Surrogate-model predictions

Crystal	Theory	Remark	Result
cubic FeCo(110) covered by body-centered cubic Nb(110)	ML-r²SCAN+rVV10	-	interface separation energy 4.9 J m⁻²
tetragonal Mo₂N(100) covered by tetragonal HfH₂(101)	ML-r²SCAN+rVV10	-	interface separation energy 3.3 J m⁻²
Im-3m Li(100) on Fm-3m PaN(100)	ML-r²SCAN+rVV10	-	interface separation energy 1.5 J m⁻²
film of Na(110) on TaN(101̄1) (ε-TaN structure)	ML-r²SCAN+rVV10	this method has passed no lab check, and failed one on pairs that react	work of interfacial separation per unit area 1.4 J m⁻²
cubic BaO(100) covered by CrSi2-type TaGe₂(101̄1)	ML-r²SCAN+rVV10	this method failed a lab check: work of separation	interface separation energy 0.9 J m⁻²
triclinic HfZrO₄(001) [baddeleyite (001)] covered by t-ZrO₂(001)	ML-r²SCAN+rVV10	-	interface separation energy 3.5 J m⁻²
rhombohedral CuInO₂(011̄2) covered by orthorhombic SrSn(111)	ML-r²SCAN+rVV10	this method failed a lab check: work of separation	interface separation energy 1.3 J m⁻²
rhombohedral KTbS₂(101̄4) covered by rhombohedral Bi(011̄5)	ML-r²SCAN+rVV10	this method failed a lab check: work of separation	interface separation energy 0.3 J m⁻²
I4/mmm Pt2Si(100) on P31c Ge3N4(10-10)	ML-r²SCAN+rVV10	this method failed a lab check: work of separation	interface separation energy 2.6 J m⁻²
film of TiN(001) on Si-ended La₂SiO₅(010) (X1 oxyorthosilicate type)	ML-r²SCAN+rVV10	this method failed a lab check: a work of adhesion's change between two substrates	work of interfacial separation per unit area 1.1 J m⁻²
film of Ir(111) on LaGaO₃(120) (orthorhombic perovskite type)	ML-r²SCAN+rVV10	this method failed a lab check: a work of adhesion's change between two substrates	work of interfacial separation per unit area 1.6 J m⁻²
cubic HfW₂(100) covered by tetragonal HfH₂(101)	ML-r²SCAN+rVV10	-	interface separation energy 3.2 J m⁻²